Surrogate-model predictions

Crystal & Theory & Remark & Work of separation [J/m²] \\
\hline
Al$_3$Sc(111)–YB-terminated YB$_2$(11$\bar{2}$1) interface & ML-r2SCAN+rVV10 & this method has passed no lab check, and failed one on pairs that react & 2.52 \\
SrPd$_2$(111)/InGaO$_3$(0001) interface & ML-r2SCAN+rVV10 & this method failed a lab check: work of separation & 1.82 \\
Pm-3m ScPt3(110) on Pm-3m SrHg(110) & ML-r2SCAN+rVV10 & - & 3.39 \\
Ti$_5$Se$_4$(100)/Pd(100) interface & ML-r2SCAN+rVV10 & - & 2.48 \\
LaSn$_3$(111)/CdBr$_2$(0001) interface & ML-r2SCAN+rVV10 & this method failed a lab check: work of separation & 0.38 \\
NdTe(100)/zinc-blende BN(100) interface & ML-r2SCAN+rVV10 & this method failed a lab check: work of separation & 1.98 \\
Sc$_5$Si$_3$(10$\bar{1}$0)/Co$_2$MnGa(100) interface & ML-r2SCAN+rVV10 & - & 3.9 \\
PrHg(110)/Gd$_2$O$_3$(110) interface & ML-r2SCAN+rVV10 & this method failed a lab check: work of separation & 1.76 \\